Properties predicted by machine learning:

At the ML-r²SCAN+rVV10 with HSE06 band edges level, P6₃/mmc Al₅C₃N(0001) covered by P4/mmm PdHg(101) (remark: this method failed a lab check) shows an electron barrier of 1.1 eV.
At the ML model of the study of a defect (r²SCAN, against HSE06's band edges) level, interstitial Na in Ca4GeN4 (space group P21/c) (remark: further charges may be stable) shows a defect's formation energy in mid-gap, under the growth that favours it of 1.2 eV.
At the ML-r²SCAN+rVV10 level, amorphous Fe88B12 oxynitride with 5% N (remark: a learned potential made the glass) shows a Young's modulus of 95 GPa.
At the ML-r²SCAN+rVV10 and PBEsol+U level, I2 Lu1 (space group Pnma) shows a static permittivity of 10.
At the ML-r2SCAN level, the (12̄0) surface plane of Al3 Mg1 P1 Te4 (space group P1) shows an ionization energy of 5.6 eV.
At the ML-r2SCAN level, Ba6 O8 Pb1 (space group Fm3̄m) shows a mean lattice thermal conductivity with one isotope of each element at 300 K by the Boltzmann equation in r2SCAN of 1.9 W/(m K).
At the ML-r2SCAN level, Ag2 Al4 Ca3 Ni7 Sc2 (space group C222₁) shows a bulk modulus of 92 GPa.
At the ML-r²SCAN+rVV10 with HSE06 band edges level, Pnnm RuSb2(010) on Fm-3m GeTe(110) shows a valence offset (film less substrate) of -0.8 eV.
At the ML-r2SCAN level, Al1 La3 Mg2 (space group Cmmm) shows a bulk modulus of 38 GPa.
According to ML-HSE06, Ag3InCl8 (space group C222) has an estimated band gap of 0.0 eV.
According to ML-r2SCAN, Ac3 Ge2 Pb1 Pt3 (space group P6̄m2) has a phonon-limited resistivity at 300 K of 56 μΩ cm.
According to ML-r²SCAN on a learned potential's paths, Sr migration by the interstitial mechanism in SrZrSiO5 (space group P-1) (charge: 2, path: the easiest) has a migration barrier of 1.2 eV.
According to ML-r²SCAN+rVV10 with HSE06 band edges, monolayer HfS2 on NiTe2 (remark: this method failed a lab check) has an electron barrier of 0.3 eV.
According to ML-r2SCAN, Ti3PdAu (space group I4mm) has an estimated band gap of 0.0 eV.
According to ML-r²SCAN+rVV10, Ba2 Np3 S8 (space group C2/m) has an estimated band gap of 0.9 eV.
At the ML-HSE06 level, Ag1 Mn1 O4 (space group I4₁/a) shows an electronic permittivity of 6.2.
According to ML-HSE06, In5 Ta6 V9 (space group I4̄2d) has an estimated band gap of 0.0 eV.
According to ML-r2SCAN, an amorphous SiO₂/HfO₂ gate stack with 10.9×10¹⁴ cations/cm² in its 50% Pm–50% Lu oxide dipole layer (remark: a learned potential made the glass; this method failed a lab check; the HfO2 is largely crystalline) has a threshold shift of -0.40 V.
At the ML-r²SCAN, quasi-harmonic to first order level, Ga2 Mg1 (space group Pnma) shows a mean linear thermal expansion at 300 K by r2SCAN of 23 10⁻⁶/K.
According to ML-r²SCAN with HSE06 band edges, a Ra vacancy defect in O3 Ra1 Ti1 (space group R3m) (growth conditions most conducive to defect formation) (remark: further charges may be stable) has a formation energy with Fermi level in mid gap of 1.2 eV.
According to ML-r2SCAN, amorphous Si₀.₆₉Sc₀.₃₁O₁.₈₄₅ (remark: a learned potential made the glass) has a formation energy of -3.1 eV/atom.
According to ML-r²SCAN+rVV10 with HSE06 band edges, the Ni(111)/PtS₂ monolayer contact (remark: this method failed a lab check) has an electron barrier of 1.2 eV.
At the ML-r²SCAN+rVV10 level, Sr2GaSbS5 (space group Cmc21) shows a mean electron mass of 0.4 m_e.
At the ML-HSE06 level, La vacancy in La3GaO6 (space group R-3) (remark: further charges may be stable) shows a transition level above valence band (+1/0) of 1.2 eV.